Neural-network predictions for possibly hypothetical materials (not first-principles results):

amorphous phosphorus silicon oxynitride (P0.77Si0.23O1.534N0.567) was studied in ML-r²SCAN+rVV10 (remark: a learned potential made the glass), where its Young's modulus equals 85 GPa.
Within ML-r²SCAN+rVV10, amorphous Y0.38Zr0.33Al0.29O1.67 (remark: a learned potential made the glass) is found to have a Young's modulus of 129 GPa.